Approximate values from a learned model for real and hypothetical materials.

ML-HSE06 run on SrNd2Ga2O7 in P42/mnm finished: electronic dielectric constant = 4.0
ML-HSE06 run on Cs2UAs2O9 in Pmmn finished: electronic dielectric constant = 2.7
ML-r²SCAN run on K2PbNpS4 in P2/m finished: electronic contribution to the dielectric constant from r2SCAN = 5.8
ML-r2SCAN and r2SCAN+rVV10 run on Rb4GaBr5 in I4, No. 79 finished: electronic dielectric constant = 2.8
ML-r2SCAN+U and HSE06 run on MgFe4O5 in C2/m, No. 12 finished: electronic dielectric constant = 4.5
ML-r2SCAN+U run on Gd2Bi2Ti3O12 in Pc, No. 7 finished: electronic dielectric constant = 5.7
ML-HSE06 run on ordered Mg0.5Zn0.5Se0.5S0.5 in R3m, No. 160 finished: electronic dielectric constant = 4.8
ML-r²SCAN run on Al4ZrCN4 in R3m finished: electronic contribution to the dielectric constant from r2SCAN = 6.3
ML-r2SCAN and HSE06 run on NOF in P212121, No. 19 finished: electronic dielectric constant = 2.2
ML-r2SCAN and r2SCAN+rVV10 run on MgBaTe2 in R3m, No. 160 finished: electronic dielectric constant = 5.5
ML-HSE06 run on MgZn2F6 in P42/mnm, No. 136 finished: electronic dielectric constant = 2.2
ML-r²SCAN run on LiHf2N3 in P63/mmc finished: electronic dielectric constant = 7.2